Rough figures, taken from calculations and perturbed at random.

Note that the approximate DFT (r2SCAN) W_sep (unrelaxed) for Ga3Co on amorphous Al2O3 (remark: a learned potential made the glass) is 0.24 J/m^2.
Q: What is the approximate DFT (r2SCAN) bulk-to-interface segregation energy ΔE_seg (GaP bulk reference) for Br as an interstitial at the interface of GaP on Si(001) (0.84×10¹⁴ per cm²)? A: about -0.3 eV.
According to approximate hybrid DFT (HSE06), the trap level Et − Ev (3-/1-) for a substitutional Ca impurity at the Hf site adjacent to interstitial F in m-hafnium(IV) oxide (remark: Ca_Hf–F_i(-1) can rearrange into a lower defect; the host may rearrange around Ca_Hf–F_i(-1); Ca_Hf–F_i can rearrange into a lower defect) equals 1.95 eV.
We report the approximate r2SCAN (Ansatz, on a learned potential's structure, mesh ang: 32) segregation energy per defect for the Ru (20-21) GB co-doped with S (interstitial position 1) and N (large-volume substitutional position) as -0.83 eV.
The approximate DFT (r2SCAN) minimum segregation energy for N in Rh at 650 K is about -1.4 eV.
As for diffusion of Au-site Mg via Au vacancies in fcc gold (Fm-3m), the vacancy formation energy (VFE) with approximate DFT (r2SCAN) comes out at 0.59 eV.
Approximate r2SCAN (VASP, relaxed, spin orbit: False) | In for Si in plane 3 (site 4, with 1 Ti and 4 Si as neighbours) at a contact of amorphous Ti0.50Si0.50 on Si, sample 1 | electron injection barrier shift | about 0.35 eV
The short answer is that the approximate r2SCAN with HSE06 band edges Schottky barrier height for electrons for the Rh/GaP(100) contact (remark: this method failed a lab check: a barrier's change between two contacts on one III–V crystal; this method failed a lab check: a barrier's change between two nitrides or other such compounds on Si or Ge) is 1.42 eV.
The approximate DFT (r2SCAN) prediction for the pairing energy (B_Al^{1+} + N_i^{2+} -> (B_Al–N_i)^{3+}, positive = bound) of a substitutional B impurity at the Al site adjacent to the N self-interstitial in wurtzite aluminium nitride is 2.0 eV.
The pairing energy (Fermi level at the conduction band minimum, positive = bound) obtained with approximate hybrid DFT (HSE06) for a substitutional Hf impurity at the In site adjacent to a substitutional Zr impurity at the In site in bixbyite diindium trioxide is -0.22 eV.
Within approximate hybrid DFT (HSE06), the trap depth Ec − Et (1-/1+) for a substitutional Al impurity at the Ge site adjacent to a substitutional Al impurity at the Ge site in hexagonal germanium(IV) oxide (remark: the host may rearrange around Al_Ge–Al_Ge(+1); a lower state of Al_Ge–Al_Ge(+1) may be missing) comes to about 3.47 eV.
